Estimated by a model fitted to DFT

ML-estimated HSE06 gives the Be_Hf-W_Hf pair in monoclinic HfO2 (P21/c) a binding energy of the pair in charge state -2 of 0.19 eV.

ML-predicted HSE06 predicts that As on Si's site next to interstitial K in 4H-SiC has a neutral-state association energy of 0.27 eV.